ScPdSb(110)/Cu$_2$GeTe$_3$(010) interface by ML-r²SCAN+rVV10 (remark: this method failed a lab check) => work of separation 1.37 J/m^2
Fr$_2$YZnCd$_2$F$_{11}$ [P2$_1$2$_1$2$_1$, orthorhombic] by ML-DFT (r2SCAN) => predicted E$_g$ 4.63 eV